Estimates for ideal, clean interfaces

formula	functional	remark	result
Fm-3m Au(110) on P63/mmc Pt2B(0001)	ML-estimated r2SCAN+rVV10	-	work per unit area to separate the interface into two free surfaces 2.9 J/m2
cubic FeNi3(111)/tetragonal FeNi(100) junction	ML-estimated r2SCAN+rVV10	-	work per unit area to separate the interface into two free surfaces 4.3 J/m2
cubic MgAg(100)/tetragonal SrZnF4(001) junction	ML-estimated r2SCAN+rVV10	this method failed a lab check: work of separation	work per unit area to separate the interface into two free surfaces 1.2 J/m2
rhombohedral LiPb(10-11)/monoclinic SrSiO3(11-1) junction	ML-estimated r2SCAN+rVV10	this method failed a lab check: work of separation	work per unit area to separate the interface into two free surfaces 0.9 J/m2
orthorhombic SrSn(001)/trigonal IrGe4(10-10) junction	ML-estimated r2SCAN+rVV10	-	work per unit area to separate the interface into two free surfaces 1.5 J/m2
Cu(111) deposited on ZrSi(210) (FeB type)	ML-estimated r2SCAN+rVV10	this method has passed no lab check, and failed one on pairs that react	reversible work per unit area to separate the interface into two free surfaces 2.8 J/m2
I4/mcm AgAuF4(112) on I41/amd TiO2(101)	ML-estimated r2SCAN+rVV10	-	work per unit area to separate the interface into two free surfaces 0.5 J/m2
cubic PdCu3(110)/hexagonal YGa2(11-20) junction	ML-estimated r2SCAN+rVV10	-	work per unit area to separate the interface into two free surfaces 3.1 J/m2
Ba(110) deposited on YB-terminated YB2(11−21) (aluminium diboride type)	ML-estimated r2SCAN+rVV10	this method has passed no lab check, and failed one on pairs that react	reversible work per unit area to separate the interface into two free surfaces 1.7 J/m2
Pm-3m VRh3(100) on P4/nmm SmSF(001)	ML-estimated r2SCAN+rVV10	this method failed a lab check: work of separation	work per unit area to separate the interface into two free surfaces 2.6 J/m2
orthorhombic SnWO4(010)/rhombohedral RbTbS2(10-14) junction	ML-estimated r2SCAN+rVV10	-	work per unit area to separate the interface into two free surfaces 0.3 J/m2
P-3m1 CaMg2As2(0001) on R-3m Cs2O(0001)	ML-estimated r2SCAN+rVV10	-	work per unit area to separate the interface into two free surfaces 0.2 J/m2
Pt(111) on Al-ended LiAlO2(101) (γ-LiAlO2 structure)	ML-estimated r2SCAN+rVV10	this method failed a lab check: a work of adhesion's change between two substrates	reversible work per unit area to separate the interface into two free surfaces 1.5 J/m2
tetragonal In(101)/orthorhombic ZnSb(001) junction	ML-estimated r2SCAN+rVV10	this method failed a lab check: work of separation	work per unit area to separate the interface into two free surfaces 0.7 J/m2
cubic SrSe(100)/orthorhombic RuAs2(101) junction	ML-estimated r2SCAN+rVV10	-	work per unit area to separate the interface into two free surfaces 0.8 J/m2
W(110) (Im-3m)/GaSe(0001) (P-6m2) junction	ML-estimated r2SCAN+rVV10	this method failed a lab check: work of separation	work per unit area to separate the interface into two free surfaces 1 J/m2